Machine-learning estimates, not calculations

crystal & method & remark & work per unit area to separate the interface into two free surfaces [J/m²] \\
\hline
Fm-3m Ni(100) on Pnma Sr2Si(100) & ML-estimated r2SCAN+rVV10 & this method failed a lab check: work of separation & 1.3 \\
film of Ta₂B(101) on YSi(111) & ML-estimated r2SCAN+rVV10 & - & 3.24 \\